ML estimates for possibly hypothetical materials (not simulated directly).

ML-HSE06 predicts that the (011) surface of Cu2GeS3 (P212121) (from the bulk band edges) has an ionization potential of 5.73 eV. ML-r2SCAN with HSE06 band edges gives substitutional H on the P site in triclinic ruthenium tetraphosphide (RuP₄) (#2) (under the most favorable growth conditions for the defect) (remark: further charges may be stable) a formation energy with Fermi level in mid gap of 1.78 eV. ML-r2SCAN predicts that a neutral missing C atom in trigonal HfNbSnC (#164) (C-rich conditions) has a formation energy of 2.65 eV. ML-r2SCAN+rVV10 gives In(101) on TaN-ended Ta2N(11−21) (ε-Fe2N structure) (remark: this method failed a lab check) a work of separation of 2.30 J/m².